These calculated values have been blurred a little, so none is exact

MgO in Fm-3m, Li on Mg's site next to Ti on Mg's site
functional: approximate DFT-HSE06
complex binding energy (Li_Mg⁻¹ + Ti_Mg⁰ → (Li_Mg–Ti_Mg)⁻¹, isolated defects minus complex): 0.66 eV